Properties predicted by machine learning for known or invented materials (not first-principles results)

With ML-HSE06, we obtain for Ba2SnS5 (P21) a hole effective mass of 1.94 m0. With ML-HSE06, we obtain for NiBe16Si16As32 (P1) an estimated Eg of 1.14 eV. With ML-r2SCAN, we obtain for K2CaGeO4 (Pca21) a bulk elastic modulus of 50.9 GPa. Calculations on Si23.6Ta7.4Ti2.7O56.3N9.9 glass with ML-r2SCAN (remark: a learned potential made the glass) yield an estimated electronic gap counting tail states of 2.52 eV.